C20H20F4O6S2 (space group P-1) by ML-r²SCAN + SOC -> magnitude of the valence-band spin splitting 0.0 meV